Estimates from a network trained on simulations (not first-principles results).

We ran ML-DFT (r2SCAN) on Tl in Pt at 700 K and found that its Gibbs free energy of grain boundary segregation is -0.43 eV.